These notes report only estimates from a machine-learned model of what the named methods would give, not calculations or measurements. Some random noise has been added.

We consider one Mo atom in an interstitial position immediately neighbouring the Te-on-P substitution in zinc-blende GaP, for which the ML-HSE06 association energy (energy released on pairing, with all species neutral) is -0.1 eV.
If you need the pair binding energy for an extra Ta atom between lattice sites and Be at a site normally held by Y on neighbouring sites in bixbyite Y2O3 (remark: all defects neutral), ML-HSE06 gives 6.9 eV.
System: W substituting for Al and a single Al vacancy in adjacent positions in the α-Al2O3 lattice; functional: ML-HSE06; neutral-state binding energy: 5.3 eV.
For an extra Pt atom between lattice sites and a single H atom replacing O in adjacent positions in the SnO2 lattice, the defect binding energy (pair and separate parts all uncharged, positive means bound) expected from ML-HSE06 is 3.6 eV.
Entry for a pair of adjacent defects in In0.5Ga0.5As, with In and Ga in alternate (001) planes (the real alloy is mostly random) comprising a single Cl atom replacing As and Mg substituting for In: ML-HSE06 pair binding energy (neutral charge states, negative if unbound) = 1.24 eV.
Within the ML-HSE06 approximation, the neutral binding energy (referenced to the two isolated neutral defects, positive if pairing is favoured) for the N interstitial and a single Ta interstitial in adjacent positions in the wurtzite GaN lattice takes the value 3.95 eV.
The ML-HSE06 functional places the binding energy (drop in energy from two distant neutral defects to one neutral pair) for bixbyite In2O3 containing Bi at a site normally held by O and Cl occupying one O site as nearest neighbours at 0.7 eV.
Next is interstitial B adjacent to the Ta interstitial in bulk hexagonal BN, where ML-HSE06 puts the neutral-state binding energy at 3.08 eV.
